# Surrogate-model predictions for materials that may not exist (not simulated directly)

We ran ML-r²SCAN on Ag2Au3Zn6 (Cmmm) and found that its visible transmittance T_vis at a film thickness of 10 nm is 25.0 %.
We ran ML-r²SCAN on orthorhombic Hf₃SiC (Cmcm) and found that its visible transmittance T_vis at a film thickness of 10 nm is 30.4 %.
We ran ML-r²SCAN on ScAgZnAl (F-43m) and found that its visible transmittance T_vis at a film thickness of 10 nm is 26.7 %.
When rhombohedral ZnAuCu₂Mg₄ (R3̄m) is calculated with ML-r²SCAN, the visible transmittance T_vis at a film thickness of 10 nm is 18.2 %.
When monoclinic Sc₄GeMo₂Se (P2/m) is calculated with ML-r²SCAN, the visible transmittance T_vis at a film thickness of 10 nm is 23.4 %.
When YPd7Bi2 (I4/mmm) is calculated with ML-r²SCAN, the visible transmittance T_vis at a film thickness of 10 nm is 19.7 %.
We ran ML-r²SCAN on trigonal Pd₆Ba₂P₃ (P3̄m1) and found that its visible transmittance T_vis at a film thickness of 10 nm is 34.6 %.
We ran ML-r2SCAN+rVV10 on triclinic Pd₇Bi₈Mn₆ (P1) and found that its visible transmittance T_vis at a film thickness of 10 nm is 22.7 %.
We ran ML-r²SCAN on rhombohedral Zn₉Pt₂Ca (R3̄m) and found that its visible transmittance T_vis at a film thickness of 10 nm is 21.4 %.
We ran ML-r2SCAN+rVV10 on tetragonal YLa₄Se₅ (I4/m) and found that its visible transmittance T_vis at a film thickness of 10 nm is 73.0 %.
We ran ML-r²SCAN on monoclinic Ir₁₃Ni₃ (Pc) and found that its visible transmittance T_vis at a film thickness of 10 nm is 9.6 %.
We ran ML-r²SCAN on tetragonal Hg₈Co (I4/mmm) and found that its visible transmittance T_vis at a film thickness of 10 nm is 18.4 %.